Output of a DFT surrogate for known or invented materials (not first-principles results).

We ran ML-r2SCAN+rVV10 on CdAs2(100) [I4122] with a SrCaSn(100) [Pnma] overlayer, coincidence cell 2 (remark: this method failed a lab check) and found that its ideal work of separation is 1.33 J/m^2.
We ran ML-r2SCAN+rVV10 on Au(111) [Fm-3m] with a Cu(100) [Fm-3m] overlayer, coincidence cell 3 (remark: this method failed a lab check) and found that its ideal work of separation is 2.86 J/m^2.
We ran ML-r2SCAN+rVV10 on ZrO2(11-1) [P21/c] with a GeO2(10-11) [P3121] overlayer (remark: this method failed a lab check) and found that its ideal work of separation is 1.95 J/m^2.
When CaTe(100) [Fm-3m] with a Ti(0001) [P63/mmc] overlayer is calculated with ML-r2SCAN+rVV10 (remark: this method failed a lab check), the ideal work of separation is 1.36 J/m^2.
We ran ML-r2SCAN+rVV10 on Cmcm HfSi2(010) on Cmcm Ca3VN3(010) (remark: this method failed a lab check) and found that its ideal work of separation is 1.78 J/m^2.
We ran ML-r2SCAN+rVV10 on Fm-3m HfO2(110) on I4mm BaSrTi2O6(100) [perovskite (110)] (remark: this method failed a lab check) and found that its ideal work of separation is 1.85 J/m^2.
We ran ML-r2SCAN+rVV10 on RuTe2(111) [Pa-3] with an Al(110) [Fm-3m] overlayer (remark: this method failed a lab check) and found that its ideal work of separation is 1.88 J/m^2.
When CdSe(110) [F-43m] with a C(0001) [P63/mmc] overlayer is calculated with ML-r2SCAN+rVV10 (remark: this method failed a lab check), the ideal work of separation is 0.23 J/m^2.
When I4/mcm CuAl2(101) on Fd-3m LaMg2(100) is calculated with ML-r2SCAN+rVV10 (remark: this method failed a lab check), the ideal work of separation is 2.24 J/m^2.
We ran ML-r2SCAN+rVV10 on C2/c BiO2(111) on P2/c ScTaO4(010) (remark: this method failed a lab check) and found that its ideal work of separation is 1.16 J/m^2.
We ran ML-r2SCAN+rVV10 on F-43m ZnS(110) on R3m InSe(0001) (remark: this method failed a lab check) and found that its ideal work of separation is 0.23 J/m^2.
We ran ML-r2SCAN+rVV10 on Cu2ZnSiTe4(110) [I-42m] with a RbO(011) [Immm] overlayer (remark: this method failed a lab check) and found that its ideal work of separation is 0.38 J/m^2.
When Sr3Ti2O7(001) [I4/mmm] with a Cu3NbSe4(110) [P-43m] overlayer is calculated with ML-r2SCAN+rVV10 (remark: this method failed a lab check), the ideal work of separation is 0.78 J/m^2.
When PrB6(111) [Pm-3m] with a La2Si2O7(001) [P21/c] overlayer is calculated with ML-r2SCAN+rVV10 (remark: this method failed a lab check), the ideal work of separation is 1.06 J/m^2.
When AlF3(11-20) [R-3c] with a K2Te(110) [Fm-3m] overlayer is calculated with ML-r2SCAN+rVV10 (remark: this method failed a lab check), the ideal work of separation is 0.70 J/m^2.
We ran ML-r2SCAN+rVV10 on P63/mmc CrSb(10-11) on R-3c InF3(01-12) (remark: this method failed a lab check) and found that its ideal work of separation is 1.41 J/m^2.
When PtCoO2(0001) [R-3m] with a Ba2ZrO4(001) [I4/mmm] overlayer is calculated with ML-r2SCAN+rVV10 (remark: this method failed a lab check), the ideal work of separation is 2.13 J/m^2.
We ran ML-r2SCAN+rVV10 on TiN(100) [Fm-3m] with an ErAuSn(110) [F-43m] overlayer, coincidence cell 2 (remark: this method failed a lab check) and found that its ideal work of separation is 1.43 J/m^2.
When Bi2Se3(0001) [R-3m] with a CaO2H2(0001) [P-3m1] overlayer is calculated with ML-r2SCAN+rVV10 (remark: this method failed a lab check), the ideal work of separation is 0.20 J/m^2.
When Im-3m Ta(100) on I4/mmm Ba2ZnN2(110) is calculated with ML-r2SCAN+rVV10 (remark: this method failed a lab check), the ideal work of separation is 2.36 J/m^2.
When Pm-3m Pd3Sn(111) on Fm-3m Ni(111) is calculated with ML-r2SCAN+rVV10 (remark: this method failed a lab check), the ideal work of separation is 3.50 J/m^2.
When F-43m HfPdSn(100) on I4/mmm Pt2Si(100) is calculated with ML-r2SCAN+rVV10 (remark: this method failed a lab check), the ideal work of separation is 2.92 J/m^2.
When GeO2(110) [P42/mnm] with a Ba2Nb5O9(001) [P4/mmm] overlayer is calculated with ML-r2SCAN+rVV10 (remark: this method failed a lab check), the ideal work of separation is 1.44 J/m^2.
We ran ML-r2SCAN+rVV10 on KBrO3(11-20) [R3m] with a Pt(110) [Fm-3m] overlayer (remark: this method failed a lab check) and found that its ideal work of separation is 0.89 J/m^2.
When Si3Ge(112) [P-4m2] [diamond structure (110)] with a BaNb2O6(001) [C2221] overlayer, coincidence cell 2 is calculated with ML-r2SCAN+rVV10 (remark: this method failed a lab check), the ideal work of separation is 1.26 J/m^2.
When Ca3VN3(100) [Cmcm] with a FePt(001) [P4/mmm] overlayer, coincidence cell 2 is calculated with ML-r2SCAN+rVV10 (remark: this method failed a lab check), the ideal work of separation is 1.74 J/m^2.
When Fm-3m LaP(100) on P-4m2 Ga2AsP(112) [zincblende (110)] is calculated with ML-r2SCAN+rVV10 (remark: this method failed a lab check), the ideal work of separation is 0.68 J/m^2.
We ran ML-r2SCAN+rVV10 on ZnTe(110) [F-43m] with a DyNiSb(110) [F-43m] overlayer (remark: this method failed a lab check) and found that its ideal work of separation is 1.59 J/m^2.
We ran ML-r2SCAN+rVV10 on BaSnO3(110) [Pm-3m] with a SrBr2(001) [P4/n] overlayer, coincidence cell 2 (remark: this method failed a lab check) and found that its ideal work of separation is 0.91 J/m^2.
When Sr2In2O5(100) [Ima2] with an Al2O3(01-12) [R-3c] overlayer is calculated with ML-r2SCAN+rVV10 (remark: this method failed a lab check), the ideal work of separation is 1.66 J/m^2.
We ran ML-r2SCAN+rVV10 on Sr3Ti2O7(001) [I4/mmm] with a V2B3(010) [Cmcm] overlayer (remark: this method failed a lab check) and found that its ideal work of separation is 1.61 J/m^2.
When Sr3SiO(010) [Pnma] with an AcOBr(001) [P4/nmm] overlayer, coincidence cell 4 is calculated with ML-r2SCAN+rVV10 (remark: this method failed a lab check), the ideal work of separation is 0.41 J/m^2.